Estimated by a model fitted to DFT

1. cubic TaN(100)/La$_{2}$GeI$_{2}$(0001) stack: ML-r2SCAN+rVV10 (remark: this method failed a lab check: work of separation) work of separation (WoS) 0.5 J m⁻²